At the ML-r2SCAN level, SnNd2O2S3 in Pnma shows an average electron effective mass of 0.63 m₀.
According to ML-r²SCAN+rVV10, amorphous tin boron oxide (Sn0.69B0.31O1.845) (remark: a learned potential made the glass) has an elastic modulus of 106 GPa.
According to ML-r2SCAN, La and As on each other's sites in La4As3O10 in Pbca (charge: 0) has a swap energy ΔE_swap for two nearby atoms of 2.70 eV.
According to ML-r2SCAN, a neutral P vacancy in Be24Si9P4 in I4/m (P-rich) has a ΔE_f of 3.35 eV.
At the ML-HSE06 + SOC level, the interface of InGaAs (In content 62.5%) with In0.4375Ga0.5625As0.75Sb0.25, strained to InAs (001) (remark: this method failed a lab check) shows a CBO (In0.4375Ga0.5625As0.75Sb0.25 relative to In0.625Ga0.375As) of 0.15 eV.
At the ML-r²SCAN+rVV10 level, AlSHSe in Cm shows a formation energy from the elements of -0.72 eV/atom.
According to ML-r2SCAN, SnAlAg2S4 in I-4 (remark: without LO-TO splitting) has a highest-frequency Γ mode without LO–TO splitting of 403 cm-1.
According to ML-r²SCAN+rVV10, without spin-orbit coupling, averaged at 300 K, over all directions, ZnScAgO3 in Cmcm has an avg. m_h* of 1.68 m₀.
According to ML-r²SCAN+rVV10, amorphous aluminum tantalum zinc oxide (Al0.58Ta0.32Zn0.1O1.77) (remark: a learned potential made the glass) has a mass per unit volume of 5.45 g/cm^3.
According to ML-r2SCAN, Zr4As3 in R-3m has a resistivity ρ at 300 K of 62 μΩ·cm.
At the ML-r²SCAN+rVV10 level, MnNaRb5S4 in P-31m shows an effective hole mass of 14.0 m₀.
According to ML-r²SCAN+rVV10, amorphous Ba11Zr89 (remark: a learned potential made the glass) has an elastic modulus of 46.7 GPa.
At the ML-r²SCAN+U level, Rb2ZnCoF6 in Fm-3m shows an effective hole mass of 12.6 m₀.
According to ML-r²SCAN+rVV10, a-C:H (13 at.% H, 2.508 g/cc) (remark: a learned potential made the glass) has an elastic modulus of 378 GPa.
At the ML-r²SCAN+rVV10 level, a-B0.389C0.611:H (5 at.% H, 2.449 g/cc) (remark: a learned potential made the glass) shows an elastic modulus of 319 GPa.
According to ML-r²SCANh, ZnCaC2N4 in P21 has a static k value of 8.1.